Neural-network predictions for possibly hypothetical materials (not calculations)

TaGe₂(0001)/CoCr₂O₄(100) stack | ML-r2SCAN+rVV10 with HSE06 band edges (remark: this method failed a lab check) | Schottky barrier Φn 1.90 eV
NbSi₂(101̄0)/BaSb₂O₆(112̄0) stack | ML-r2SCAN+rVV10 with HSE06 band edges (remark: this method failed a lab check) | Schottky barrier Φn 0.61 eV
TaN(101̄0) [P6̄2m]/Se(101̄0) stack | ML-r2SCAN+rVV10 with HSE06 band edges (remark: this method failed a lab check) | Schottky barrier Φn 1.04 eV
HfB₂(112̄0)/Mg₃Sb₂(101̄1) stack | ML-r2SCAN+rVV10 with HSE06 band edges (remark: this method failed a lab check) | Schottky barrier Φn 0.15 eV
Fm-3m LaSe(100) on Fm-3m SrO(100) | ML-r2SCAN+rVV10 with HSE06 band edges (remark: this method failed a lab check) | Schottky barrier Φn 0.60 eV
In(110)/CsPbF₃(110) stack | ML-r2SCAN+rVV10 with HSE06 band edges (remark: this method failed a lab check) | Schottky barrier Φn 1.05 eV
Zr₂Si(101)/Cu₂O(111) stack | ML-r2SCAN+rVV10 with HSE06 band edges (remark: this method failed a lab check) | Schottky barrier Φn 0.68 eV
Ta₃Al₂C(110)/ZnGa₂O₄(100) stack | ML-r2SCAN+rVV10 with HSE06 band edges (remark: this method failed a lab check) | Schottky barrier Φn 0.49 eV
Ag(111)/InSe(0001) [P6̄m2] stack | ML-r2SCAN+rVV10 with HSE06 band edges (remark: this method failed a lab check) | Schottky barrier Φn -0.27 eV
Au(111)/CuBSe₂(101) stack | ML-r2SCAN+rVV10 with HSE06 band edges (remark: this method failed a lab check) | Schottky barrier Φn 1.79 eV
HfIr₃(111)/BAs(110) stack | ML-r2SCAN+rVV10 with HSE06 band edges (remark: this method failed a lab check) | Schottky barrier Φn 1.26 eV
MoP(101̄1)/SrAs(101̄0) stack | ML-r2SCAN+rVV10 with HSE06 band edges (remark: this method failed a lab check) | Schottky barrier Φn -0.06 eV
HoS(100)/GdScO₃(001) stack | ML-r2SCAN+rVV10 with HSE06 band edges (remark: this method failed a lab check; 4f levels left out) | Schottky barrier Φn 1.98 eV
P-3m1 SiTe2(01-11) on F-43m CdSe(110) | ML-r2SCAN+rVV10 with HSE06 band edges (remark: this method failed a lab check) | Schottky barrier Φn 0.27 eV
TiSi₂(111) [Fddd]/CrN(100) stack | ML-r2SCAN+rVV10 with HSE06 band edges (remark: this method failed a lab check) | Schottky barrier Φn 0.45 eV
LaSn₃(110)/hexagonal CdS(0001)A stack | ML-r2SCAN+rVV10 with HSE06 band edges (remark: this method failed a lab check) | Schottky barrier Φn 0.12 eV
CoGe(001)/CaO(100) stack | ML-r2SCAN+rVV10 with HSE06 band edges (remark: this method failed a lab check) | Schottky barrier Φn 2.12 eV
Mo₂N(100)/AlGaAs₂(001) [zincblende (100)] stack | ML-r2SCAN+rVV10 with HSE06 band edges (remark: this method failed a lab check) | Schottky barrier Φn 0.98 eV
TiGe₂(010)/cubic CdS(110) stack | ML-r2SCAN+rVV10 with HSE06 band edges (remark: this method failed a lab check) | Schottky barrier Φn 0.10 eV
TiRu(111)/SiGe(110) stack | ML-r2SCAN+rVV10 with HSE06 band edges (remark: this method failed a lab check) | Schottky barrier Φn 0.73 eV
YB₁₂(111)/LaAsTe(001) stack | ML-r2SCAN+rVV10 with HSE06 band edges (remark: this method failed a lab check) | Schottky barrier Φn 0.26 eV
Al(100)/KLaS₂(101̄4) stack | ML-r2SCAN+rVV10 with HSE06 band edges (remark: this method failed a lab check) | Schottky barrier Φn 0.95 eV
TiGe₂(001)/cubic GeS(110) stack | ML-r2SCAN+rVV10 with HSE06 band edges (remark: this method failed a lab check) | Schottky barrier Φn 1.03 eV
Pm-3m YZn(110) on P63mc ZnS(0001)B [4H polytype], fit 2 | ML-r2SCAN+rVV10 with HSE06 band edges (remark: this method failed a lab check) | Schottky barrier Φn 1.04 eV